Crystal & Theory & Remark & Threshold shift [V] \\
\hline
amorphous SiO2/HfO2 with a mixed-oxide dipole layer (75% Ti, 25% La) & ML-r2SCAN meta-GGA & a learned potential made the glass; this method failed a lab check; the HfO2 is largely crystalline & -0.22 \\
amorphous SiO2/HfO2 with a mixed-oxide dipole layer (50% Pb, 50% La) & ML-r2SCAN meta-GGA & a learned potential made the glass; this method failed a lab check; the HfO2 is largely crystalline & -0.80 \\
amorphous SiO2/HfO2 with a mixed-oxide dipole layer (75% Sr, 25% Nb) & ML-r2SCAN meta-GGA & a learned potential made the glass; this method failed a lab check; the HfO2 is largely crystalline & -0.96 \\
amorphous SiO2/HfO2 with a mixed-oxide dipole layer (75% Y, 25% Tc) & ML-r2SCAN meta-GGA & a learned potential made the glass; this method failed a lab check; the HfO2 is largely crystalline & -0.36 \\
amorphous SiO2/HfO2 with a mixed-oxide dipole layer (75% Sm, 25% Sr) & ML-r2SCAN meta-GGA & a learned potential made the glass; this method failed a lab check; the HfO2 is largely crystalline & -0.71 \\
amorphous SiO2/HfO2 with a mixed-oxide dipole layer (75% Ho, 25% Pb) & ML-r2SCAN meta-GGA & a learned potential made the glass; this method failed a lab check; the HfO2 is largely crystalline & -0.51 \\
amorphous SiO2/HfO2 with a mixed-oxide dipole layer (75% Ce, 25% U) & ML-r2SCAN meta-GGA & a learned potential made the glass; this method failed a lab check; the HfO2 is largely crystalline & -0.43 \\
amorphous SiO2/HfO2 with a mixed-oxide dipole layer (50% La, 50% Mo) & ML-r2SCAN meta-GGA & a learned potential made the glass; this method failed a lab check; the HfO2 is largely crystalline & -0.44 \\
amorphous SiO2/HfO2 with a mixed-oxide dipole layer (50% B, 50% Mo) & ML-r2SCAN meta-GGA & a learned potential made the glass; this method failed a lab check; the HfO2 is largely crystalline & -0.22 \\
amorphous SiO2/HfO2 with an oxide layer of 75% Sc and 25% Ra & ML-r2SCAN meta-GGA & a learned potential made the glass; this method failed a lab check; the HfO2 is largely crystalline & -0.48 \\
amorphous SiO2/HfO2 with an oxide layer of 75% Ta and 25% Bi & ML-r2SCAN meta-GGA & a learned potential made the glass; this method failed a lab check; the HfO2 is largely crystalline & -0.37 \\
amorphous SiO2/HfO2 with an oxide layer of 75% Rb and 25% P & ML-r2SCAN meta-GGA & a learned potential made the glass; this method failed a lab check; the HfO2 is largely crystalline & -1.68 \\
amorphous SiO2/HfO2 with an oxide layer of 50% Mo and 50% Ta & ML-r2SCAN meta-GGA & a learned potential made the glass; this method failed a lab check; the HfO2 is largely crystalline & -0.29 \\
amorphous SiO2/HfO2 with an oxide layer of 75% V and 25% Ce & ML-r2SCAN meta-GGA & a learned potential made the glass; this method failed a lab check; the HfO2 is largely crystalline & -0.36 \\
amorphous SiO2/HfO2 with a mixed-oxide dipole layer (50% Al, 50% Sc) & ML-r2SCAN meta-GGA & a learned potential made the glass; this method failed a lab check; the HfO2 is largely crystalline & -0.02 \\
a-SiO2/a-HfO2 interface with AcO_x interlayer (Ac dose 3.6×10¹⁴ cm⁻²) & ML-r2SCAN meta-GGA & a learned potential made the glass; this method failed a lab check; the HfO2 is largely crystalline & -0.60 \\
amorphous SiO2/HfO2 with a mixed-oxide dipole layer (50% Lu, 50% La) & ML-r2SCAN meta-GGA & a learned potential made the glass; this method failed a lab check; the HfO2 is largely crystalline & -0.45 \\
amorphous SiO2/HfO2 with a mixed-oxide dipole layer (75% Ag, 25% Ta) & ML-r2SCAN meta-GGA & a learned potential made the glass; this method failed a lab check; the HfO2 is largely crystalline & -0.86 \\
a-SiO2/a-HfO2 interface with ThO_x interlayer (Th dose 3.6×10¹⁴ cm⁻²) & ML-r2SCAN meta-GGA & a learned potential made the glass; this method failed a lab check; the HfO2 is largely crystalline & -0.41 \\
amorphous SiO2/HfO2 with a mixed-oxide dipole layer (50% B, 50% Ge) & ML-r2SCAN meta-GGA & a learned potential made the glass; this method failed a lab check; the HfO2 is largely crystalline & -0.15 \\
amorphous SiO2/HfO2 with a mixed-oxide dipole layer (75% Ga, 25% Zr) & ML-r2SCAN meta-GGA & a learned potential made the glass; this method failed a lab check; the HfO2 is largely crystalline & 0.08 \\
amorphous SiO2/HfO2 with an oxide layer of 50% Ac and 50% Tl, at 3.6×10¹⁴ cations/cm² & ML-r2SCAN meta-GGA & a learned potential made the glass; this method failed a lab check; the HfO2 is largely crystalline & -0.91 \\
amorphous SiO2/HfO2 with a mixed-oxide dipole layer (75% La, 25% Ga) & ML-r2SCAN meta-GGA & a learned potential made the glass; this method failed a lab check; the HfO2 is largely crystalline & -0.52 \\
amorphous SiO2/HfO2 with a mixed-oxide dipole layer (50% Nd, 50% Te) & ML-r2SCAN meta-GGA & a learned potential made the glass; this method failed a lab check; the HfO2 is largely crystalline & -0.57 \\
amorphous SiO2/HfO2 with a mixed-oxide dipole layer (50% Pr, 50% Pb) & ML-r2SCAN meta-GGA & a learned potential made the glass; this method failed a lab check; the HfO2 is largely crystalline & -0.79 \\
amorphous SiO2/HfO2 with a mixed-oxide dipole layer (50% Pb, 50% Zr) & ML-r2SCAN meta-GGA & a learned potential made the glass; this method failed a lab check; the HfO2 is largely crystalline & -0.53 \\
amorphous SiO2/HfO2 with a mixed-oxide dipole layer (75% Al, 25% Ga) & ML-r2SCAN meta-GGA & a learned potential made the glass; this method failed a lab check; the HfO2 is largely crystalline & 0.20 \\
amorphous SiO2/HfO2 with a mixed-oxide dipole layer (75% Ag, 25% Pm) & ML-r2SCAN meta-GGA & a learned potential made the glass; this method failed a lab check; the HfO2 is largely crystalline & -0.89 \\
amorphous SiO2/HfO2 with a mixed-oxide dipole layer (75% Nb, 25% Li) & ML-r2SCAN meta-GGA & a learned potential made the glass; this method failed a lab check; the HfO2 is largely crystalline & -0.43 \\
amorphous SiO2/HfO2 with a mixed-oxide dipole layer (75% C, 25% P) & ML-r2SCAN meta-GGA & a learned potential made the glass; this method failed a lab check; the HfO2 is largely crystalline & -0.63 \\
amorphous SiO2/HfO2 with an oxide layer of 75% Gd and 25% Tc & ML-r2SCAN meta-GGA & a learned potential made the glass; this method failed a lab check; the HfO2 is largely crystalline & -0.37 \\
amorphous SiO2/HfO2 with a mixed-oxide dipole layer (50% B, 50% Sc) & ML-r2SCAN meta-GGA & a learned potential made the glass; this method failed a lab check; the HfO2 is largely crystalline & -0.17 \\